Machine-learning estimates, not calculations

Within surrogate hybrid DFT (HSE06), a nitrogen divacancy in alpha-GaN is found to have a binding energy (positive if they attract) (v_N(+1) + v_N(+1) → v_N–v_N(+2)) of -0.23 eV.

S on the O site adjacent to Fe at an interstitial site in B4 ZnO was studied in surrogate hybrid DFT (HSE06), where its binding energy (positive if they attract) (S_O(0) + Fe_i(+2) → S_O–Fe_i(+2)) equals 0.15 eV.